La6AsP2Se3 (space group C2/m, monoclinic) by ML-r2SCAN+rVV10 => interband contribution to ε2 at 0.75 eV 3.09
Ba2Pd4In3Hg (space group P-4m2) by ML-DFT-r2SCAN => real permittivity ε′ at 633 nm -9.8